Estimates, from a fitted model

For each compound: ML-estimated C33 [GPa]; ML-estimated highest optical phonon frequency [cm⁻¹]; ML-estimated bulk modulus [GPa]
Na8SnO6 107, 500, 60
Zr0.75Nd0.25AgPdP 201, 350, 127
TaN2 730, 820, 355
ScSi₂Ru₂ 290, 460, 175
MoCa1.92Ba0.08 45.7, 250, 29.8
Ba₅Ta₄PbO₁₆ 192, 840, 120
TeAs₂ 50.0, 220, 45.8
Na₄SrRuO₅ 129, 640, 64
GdCo₂B₂C 305, 1000, 181
K3NaMn2O8 66, 870, 33.5
HoGa₂B₂C (space group I4/mmm, tetragonal) 260, 1000, 134
TlAl₂ 97, 250, 57
YLuNb2S8 118, 420, 72
K₂SeO₃ 52, 790, 24.7
CuZn₂ 161, 210, 98
ErSr₄VRuO₁₀ 195, 840, 109
Cs₆Co₂O₅ 52, 540, 28.9
CrSe2 48.0, 280, 42.8
LiTbTaMnO8 186, 900, 113
YCo₂B₂C 284, 1100, 192
Cs₃NaAl₂O₈ 80, 940, 45.8
B₂SnMo₅ 369, 560, 247
SmAgS₂ 94, 280, 65
NiO₂ 70, 650, 75